formula; symmetry; system; functional; remark; result
Na₂HfTe₃; C2/m; vacant Na site; ML-HSE06; further charges may be stable; charge-state transition level (+/0) referenced to the VBM 0.0 eV
Li₄Al₃Si₃O₁₂F; P-43n; at 300 K; ML-r²SCAN; -; κ_L (isotopically pure) 10 W/mK
K₂HfCl₆; R-3; -; ML-r2SCAN+U+rVV10; -; B_0 17 GPa
HfS₂; C2/c; Hf self-interstitial; ML-r2SCAN with HSE06 band edges; further charges may be stable; charge-state transition level (0/-) referenced to the VBM 2.2 eV
Ni3SeS2; Fm-3m; -; ML-HSE06; -; predicted E_gap 0.0 eV
stack with a mixed oxide of silver (75%) and protactinium (25%) between amorphous SiO₂ and amorphous HfO₂; -; -; ML-r²SCAN; "a learned potential made the glass; this method failed a lab check; the HfO2 is largely crystalline"; threshold-voltage change (ΔV_TH) -0.81 V
KBa5SiAsO2; Pmc21; -; ML-r2SCAN+rVV10; -; hole effective mass 0.6 m0
WCa₂TcN₄; Pmn2₁; -; ML-HSE06; -; predicted E_gap 1.3 eV
Th₃BiSb₃ (10-14); R3c; from the bulk band edges; ML-r2SCAN+rVV10; -; ionization potential (IP) 4.2 eV
Pd₅AuIn₆; Cmmm; -; ML-r²SCAN; -; ΔE_f -0.5 eV atom⁻¹
49.2Al₂O₃–36.1SiO₂–14.8Na₂O glass (mol%); -; -; ML-r2SCAN+rVV10; a learned potential made the glass; Young's modulus (Y) 95 GPa
Sr₃Au(FeO₃)₃; R-3; neutral vacant Au site, Au-rich; ML-r²SCAN; -; defect formation energy 2.6 eV